C20H22F6S2Bi [P-1] by ML-hybrid DFT (HSE06) → predicted band gap 2.6 eV
Br1 C1 F3 O3 S1 [P21/c] by ML-hybrid DFT (HSE06) → predicted band gap 5.8 eV
C13H9N3O4Se [P-1] by ML-DD-r2SCANH with spin-orbit coupling → predicted band gap 3.6 eV
As2 In2 Pt1 [Cmcm] by an ML model of an optimally tuned hybrid with spin-orbit coupling → predicted band gap 0.1 eV
arsenic(V) oxide [Pmmn] by ML-DD-RSH-CAM → predicted band gap 5.4 eV
K2BaS2 [P-3m1] by ML-DD-RSH-CAM with spin-orbit coupling → predicted band gap 4.8 eV
K4Ga3AlO8 [Pca21] by ML-GW (G0W0@r2SCAN) → predicted band gap 6.2 eV
Hg1 La1 O8 W2 [P-1] by ML-GW (G0W0@r2SCAN) → predicted band gap 4.6 eV
Ba1 La2 O5 Zn1 [P-1] by ML-hybrid DFT (HSE06) → predicted band gap 4.7 eV
LuLaGa2S6 [Pmc21] by ML-hybrid DFT (HSE06) → predicted band gap 2.6 eV
NaGeP [P63mc] by ML-hybrid DFT (HSE06) → predicted band gap 1.2 eV
YB2MoO6 [R-3] by ML-hybrid DFT (HSE06) → predicted band gap 4.0 eV
Bi1 Rh1 Se2 [P-4m2] by ML-hybrid DFT (HSE06) → predicted band gap 0.0 eV
Al1 B2 Bi1 S6 [C2/c] by ML-hybrid DFT (HSE06) → predicted band gap 2.4 eV
DyPtF7 [P21/c] by an ML model of an optimally tuned hybrid with spin-orbit coupling (remark: 4f levels left out) → predicted band gap 7.0 eV
Cl1 Cu6 Ga1 Mn1 O12 Sr2 [P3] by ML-DD-r2SCANH → predicted band gap 2.0 eV
Ge2 S1 Se3 [P42/nmc] by ML-GW (G0W0@r2SCAN) → predicted band gap 1.8 eV
Cr1 F6 Ra1 [P-1] by ML-hybrid DFT (HSE06) → predicted band gap 3.0 eV
In3Ga4Al5As12 [I-4] by ML-hybrid DFT (HSE06) → predicted band gap 1.7 eV
Ca3 O4 V1 [P2/c] by ML-hybrid DFT (HSE06) → predicted band gap 3.4 eV
Br1 P1 Sr1 U1 [Fm-3m] by ML-hybrid DFT (HSE06) → predicted band gap 0.0 eV
Ag4 F9 Zn2 [P6222] by ML-hybrid DFT (HSE06) → predicted band gap 0.0 eV
Al6 Lu17 O36 W1 [P1] by ML-hybrid DFT (HSE06) → predicted band gap 2.4 eV
Ca3Nb18InN14 [R-3m] by ML-hybrid DFT (HSE06) → predicted band gap 0.0 eV